{"formula": "La2TiWO7Cl2", "sg": "P42/m", "xc": "ML-r2SCAN+U", "isochoric specific heat at 298 K [J/(g K)]": 0.375}
{"formula": "ZnIn2Te2S2", "sg": "P1", "xc": "ML-r2SCAN+rVV10", "isochoric specific heat at 298 K [J/(g K)]": 0.267}
{"formula": "Pt2Au2ZrO5", "sg": "P-3m1", "xc": "ML-r2SCAN", "isochoric specific heat at 298 K [J/(g K)]": 0.210}
{"formula": "PaMnGe", "sg": "C2/m", "xc": "ML-r2SCAN", "isochoric specific heat at 298 K [J/(g K)]": 0.204}
{"formula": "Ra4OI6", "sg": "P6_3mc", "xc": "ML-r2SCAN+rVV10", "isochoric specific heat at 298 K [J/(g K)]": 0.162}
{"formula": "Nd2CuRuO6", "sg": "P2_1/c", "xc": "ML-r2SCAN", "isochoric specific heat at 298 K [J/(g K)]": 0.370}
{"formula": "RbZnBe3F9", "sg": "P-6c2", "xc": "ML-r2SCAN", "isochoric specific heat at 298 K [J/(g K)]": 0.748}
{"formula": "Na9TaBr7Cl7", "sg": "P3", "xc": "ML-r2SCAN+rVV10", "isochoric specific heat at 298 K [J/(g K)]": 0.476}
{"formula": "NSi2P3", "sg": "Cc", "xc": "ML-r2SCAN", "isochoric specific heat at 298 K [J/(g K)]": 0.693}
{"formula": "Ba5Sb3F", "sg": "I4/mcm", "xc": "ML-r2SCAN+rVV10", "isochoric specific heat at 298 K [J/(g K)]": 0.205}
{"formula": "Ca2CoNbO6", "sg": "Fm-3m", "xc": "ML-r2SCAN+U", "isochoric specific heat at 298 K [J/(g K)]": 0.579}
{"formula": "Dy(ORb)3", "sg": "P6_3/m", "xc": "ML-r2SCAN", "isochoric specific heat at 298 K [J/(g K)]": 0.330}
{"formula": "Li2SnS3", "sg": "C2/c", "xc": "ML-r2SCAN+rVV10", "isochoric specific heat at 298 K [J/(g K)]": 0.595}
{"formula": "SrB12O19", "sg": "P63mc", "xc": "ML-r2SCAN", "isochoric specific heat at 298 K [J/(g K)]": 0.742}
{"formula": "Rb2CuAs", "sg": "Cmcm", "xc": "ML-r2SCAN+rVV10", "isochoric specific heat at 298 K [J/(g K)]": 0.314}
{"formula": "K2BeGeS4", "sg": "P3", "xc": "ML-r2SCAN", "isochoric specific heat at 298 K [J/(g K)]": 0.611}